La₂B in P3̄m1 by ML-r2SCAN -> modulus of rigidity (G) 11.8 GPa
SrGeN₂ in Cmce by ML-HSE06 -> estimated band gap 3.43 eV